# Properties predicted by machine learning for materials that may not exist (not first-principles results)

Task: estimate the ML-r2SCAN+rVV10 result for I41/amd TiO2(112) on Fd-3m Ge(100) (remark: this method failed a lab check).
Answer: work of separation per unit area 0.83 J/m^2

Q: What does ML-r²SCAN give for Zn2GeON2 (P63mc)?
A: The hole effective mass mp* is 1.54 m₀.

Task: estimate the ML-r²SCAN result for a neutral palladium vacancy (V(Pd)) in La2Au3Pd4Sn (P-4m2, no. 115) (Pd-rich conditions).
Answer: E_form 0.80 eV

Task: estimate the ML-r2SCAN, quasi-harmonic to first order result for Ca2Po2N2O11 (P212121, no. 19).
Answer: mean linear thermal expansion coefficient at room temperature from r2SCAN 16.8 10⁻⁶/K

Q: What does ML-r²SCAN give for ZrZn3(10-10) (P63/mmc, no. 194)?
A: The workfunction is 4.34 eV.

Task: estimate the ML-r2SCAN+rVV10 and PBEsol+U result for Cs5AsP4Se12 (C2, no. 5).
Answer: ε(0) 8.4

Task: estimate the ML-HSE06 with spin–orbit coupling result for Mg0.3125Cd0.125Zn0.5625O/AlN on a (0001) Al0.375Ga0.625N substrate (remark: this method failed a lab check).
Answer: conduction band step from Mg0.3125Cd0.125Zn0.5625O to AlN 1.65 eV

Q: What does ML-r2SCAN+rVV10 give for CaGdPt2 (P4/mmm, no. 123)?
A: The bulk modulus B0 is 95 GPa.

Task: estimate the ML-HSE result for Ho vacancy in HoPdBi (F-43m) (remark: further charges may be stable; 4f levels left out).
Answer: (0/-) thermodynamic transition level above the valence band edge 0.00 eV

Q: What does ML-r2SCAN with hybrid band edges give for the Nd0.6Hf0.4O1.7/3C-SiC insulator-semiconductor interface (remark: a learned potential made the glass; this method failed a lab check; 4f levels left out)?
A: The electron barrier height is 2.82 eV.

Q: What does ML-r²SCAN give for Li2Rh3As (P4/nmm, no. 129)?
A: The Drude plasma frequency calculated with r2SCAN is 5.67 eV.

Task: estimate the ML-r²SCAN result for Sr3Mg2La(0001) (P-3m1, no. 164).
Answer: workfunction 2.64 eV

Q: What does ML-r2SCAN, quasi-harmonic to first order give for HfRh5Zn4 (P4/mmm, no. 123)?
A: The mean linear thermal expansion coefficient at room temperature from r2SCAN is 10.2 10⁻⁶/K.

Q: What does ML-r²SCAN give for NbVCo5Ni(113) (P4/nmm, no. 129)?
A: The surface energy is 2.61 J/m^2.

Task: estimate the ML-r2SCAN on a learned potential's paths result for Pt migration by the interstitial mechanism in FeNi2Pt (P4/mmm) (path: the easiest).
Answer: migration energy barrier 0.65 eV

Task: estimate the ML-r2SCAN+rVV10 result for Li19Ga8C48 (P-3m1, no. 164).
Answer: rigidity modulus 82 GPa